Surrogate-model predictions

the pentatitanium trisilicide (10-10) (P63/mcm)/Ba2OTe(001) (P4/nmm) interface was studied in ML-estimated r2SCAN+rVV10 (remark: this method failed a lab check: work of separation), where its work of separation per unit area equals 0.93 J m⁻².
Pmn21 AgCd2GaS4(010) on P-3m1 CaMg2As2(10-11) was studied in ML-estimated r2SCAN+rVV10, where its work of separation per unit area equals 0.67 J m⁻².
Within ML-estimated r2SCAN+rVV10, P-3m1 Mg3Sb2(10-11) on F-43m BP(110) is found to have a work of separation per unit area of 0.68 J m⁻².
the silicon carbide (110) (F-43m)/lanthanum gallate (100) (Pnma) interface was studied in ML-estimated r2SCAN+rVV10, where its work of separation per unit area equals 3.48 J m⁻².
Within ML-estimated r2SCAN+rVV10, the VTc(100) (Pm-3m)/dysprosium oxide (110) (Ia-3) interface (remark: this method failed a lab check: work of separation) is found to have a work of separation per unit area of 2.38 J m⁻².
Within ML-estimated r2SCAN+rVV10, the scandium monotelluride (10-13) (P63/mmc)/CuAl(001) (C2/m) interface is found to have a work of separation per unit area of 2.19 J m⁻².
Within ML-estimated r2SCAN+rVV10, a film of titanium aluminide (101) on Ta-terminated tantalum nitride (0001) (tungsten carbide structure) (remark: this method has passed no lab check, and failed one on pairs that react) is found to have an interface separation energy of 4.72 J m⁻².
the Nb2B3(010) (Cmcm)/strontium zinc oxide (101) (Pnma) interface was studied in ML-estimated r2SCAN+rVV10 (remark: this method failed a lab check: work of separation), where its work of separation per unit area equals 2.58 J m⁻².
the Ag3Sn(100) (Pmmn)/yttrium disilicide (001) (I41/amd) interface was studied in ML-estimated r2SCAN+rVV10, where its work of separation per unit area equals 1.59 J m⁻².
the dititanium carbide (100) (Fd-3m)/TmMg(100) (Pm-3m) interface was studied in ML-estimated r2SCAN+rVV10, where its work of separation per unit area equals 2.43 J m⁻².
the B13C2(0001) (R-3m)/PdHg(110) (P4/mmm) interface was studied in ML-estimated r2SCAN+rVV10, where its work of separation per unit area equals 2.37 J m⁻².
Within ML-estimated r2SCAN+rVV10, Fd-3m YPt2(110) on P42/mnm IrO2(100) is found to have a work of separation per unit area of 3.89 J m⁻².
the LuRh2(111) (Fd-3m)/potassium bismuthide (0001) (P63/mmc) interface was studied in ML-estimated r2SCAN+rVV10 (remark: this method failed a lab check: work of separation), where its work of separation per unit area equals 1.14 J m⁻².
the cuprous chromite (1-102) (R-3m)/neodymium oxychloride (001) (P4/nmm) interface was studied in ML-estimated r2SCAN+rVV10, where its work of separation per unit area equals 0.52 J m⁻².
Within ML-estimated r2SCAN+rVV10, the NbRu(111) (P4/mmm)/lead titanate (210) (P4mm) interface (remark: this method failed a lab check: work of separation) is found to have a work of separation per unit area of 2.41 J m⁻².
Within ML-estimated r2SCAN+rVV10, the titanium aluminide (110) (P4/mmm)/germanium(100) (Fd-3m) interface (remark: this method failed a lab check: work of separation) is found to have a work of separation per unit area of 2.88 J m⁻².
the Ni2In3(0001) (P-3m1)/ceria(111) (Fm-3m) interface was studied in ML-estimated r2SCAN+rVV10 (remark: this method failed a lab check: work of separation), where its work of separation per unit area equals 0.92 J m⁻².
Within ML-estimated r2SCAN+rVV10, the Hf3Ge2(110) (P4/mbm)/Pd4Se(001) (P-421c) interface is found to have a work of separation per unit area of 5.08 J m⁻².
the gold(100) (Fm-3m)/TiW(100) (Fd-3m) [bcc (100)] interface was studied in ML-estimated r2SCAN+rVV10, where its work of separation per unit area equals 3.93 J m⁻².
Within ML-estimated r2SCAN+rVV10, Fm-3m Al(110) on Cmcm KCuO2(110) (remark: this method failed a lab check: work of separation) is found to have a work of separation per unit area of 1.11 J m⁻².
P63mc BeO(10-10) on Pnma Sr2Si(001) was studied in ML-estimated r2SCAN+rVV10, where its work of separation per unit area equals 0.91 J m⁻².
Within ML-estimated r2SCAN+rVV10, Pm-3m Ti3AlN(110) on Im-3m K(100) is found to have a work of separation per unit area of 0.79 J m⁻².
Within ML-estimated r2SCAN+rVV10, the holmium monosulfide (100) (Fm-3m)/BaCu4S3(010) (Cmcm) interface (remark: this method failed a lab check: work of separation) is found to have a work of separation per unit area of 0.91 J m⁻².
Within ML-estimated r2SCAN+rVV10, the PrMg(110) (Pm-3m)/ThNiSn(100) (F-43m) interface (remark: this method failed a lab check: work of separation) is found to have a work of separation per unit area of 1.9 J m⁻².